# Properties predicted by machine learning for possibly hypothetical materials (not simulated directly)

When a (101̄1)-oriented hexagonal ordered Ba₀.₅Sr₀.₅AgSb surface (P6/mmm) is calculated with ML-r2SCAN+rVV10, the work function is 2.93 eV.
We ran ML-r2SCAN with HSE06 band edges on Nb3Te on c-BN(110) (remark: this method failed a lab check) and found that its ΦBn is 3.07 eV.
When orthorhombic V-Au-In compound VAu₁₄In (Amm2) is calculated with ML-r²SCAN, the intraband plasma frequency is 4.14 eV.
When a (201)-oriented monoclinic hafnium chromium carbide Hf₂Cr₂C₃ surface (C2/m) is calculated with ML-r²SCAN, the work function is 3.83 eV.
When titanium substituting for germanium in tetragonal copper zinc germanium sulfide (I4̄2m) is calculated with ML-r2SCAN with HSE06 band edges (remark: further charges may be stable), the (0/-) CTL above the VBM is 1.34 eV.
When monoclinic Al₇As₆B₄Cs₃O₃₅Sr₂ (C2/m) (at 300 K) is calculated with ML-r²SCAN, the κL (isotopically pure) is 2.64 W m⁻¹ K⁻¹.
We ran ML-r²SCAN on Tc and Pb on each other's sites in tetragonal lead titanium technetium oxide Pb₁₂Ti₁₁TcO₃₆ (P4mm) (charge: 0) and found that its site-exchange energy for two neighboring atoms is 2.88 eV.
We ran ML-r2SCAN+rVV10 on amorphous Ge44As19Se37 (remark: a learned potential made the glass) and found that its Young's modulus E is 34.5 GPa.
We ran ML-r²SCAN on a (210)-oriented monoclinic gold indium germanide Au₂InGe surface (P2₁/m) and found that its work function is 4.43 eV.
We ran ML-r2SCAN+U on orthorhombic calcium copper magnesium oxide CaCuMg₁₄O₁₆ (Pmmm) and found that its effective hole mass is 4.4 m0.
We ran ML-r²SCAN on crystalline Mo3Sc on amorphous HfSiO4 with 7 O/nm² between them (remark: a learned potential made the glass) and found that its work per unit area to separate the interface without relaxation is 2.23 J m⁻².
When tetragonal MgF₂(110) on top of hexagonal ZnO(112̄0), coincidence cell 3 is calculated with ML-r2SCAN+rVV10 with HSE06 band edges, the hole barrier from the film into the substrate is -3.37 eV.
When a (210)-oriented cubic F₃Ge surface (Fm3̄m) (from the bulk band edges) is calculated with ML-r²SCAN, the ionization potential is 8.30 eV.
We ran ML-r²SCAN on LiLaMg2Be2H12 (C2/c) and found that its electron effective mass m* is 1.06 m0.
We ran ML-r2SCAN and r2SCAN+rVV10 on CsPd2S3 (R-3m) and found that its total (electronic + ionic) dielectric constant is 10.4.
We ran ML-r2SCAN with HSE06 band edges on chlorine substituting for oxygen in orthorhombic calcium stannate (Pnma) (remark: further charges may be stable) and found that its (+/0) CTL above the VBM is 4.17 eV.
We ran ML-r²SCAN on monoclinic KO₄SiSm (P2₁/c) and found that its total (electronic + ionic) dielectric constant is 10.3.
We ran ML-r2SCAN+rVV10 on a (0001)-oriented trigonal Ge₆RbTe₈ surface (P3̄) and found that its work function is 4.31 eV.
When the (1-10) surface of C13H14N6O6 (P-1) (from the bulk band edges) is calculated with ML-HSE06, the ionization potential is 6.38 eV.
We ran ML-r2SCAN+rVV10 on Sb(0001) on Pd-ended PdCoO2(0001) (delafossite structure) (remark: this method failed a lab check) and found that its work of separation (WoS) is 2.73 J m⁻².
We ran ML-r²SCAN on a (101)-oriented tetragonal thorium vanadium oxide ThVO₄ surface (I4₁/amd) and found that its ionization potential is 3.20 eV.
We ran ML-r²SCAN on a-Ta₀.₄₂Y₀.₂₂Zr₀.₂₁Hf₀.₁₅Ox (remark: a learned potential made the glass) and found that its DC dielectric constant is 20.2.
When P42/mnm RuO2(100) on P4/mmm CoPt(001) is calculated with ML-r2SCAN+rVV10 (remark: this method failed a lab check), the work of interfacial separation is 3.40 J m⁻².
When a (210)-oriented tetragonal bismuth palladium phosphide BiPd₄P₃ surface (P4/mmm) is calculated with ML-r²SCAN, the γ_surf is 0.60 J m⁻².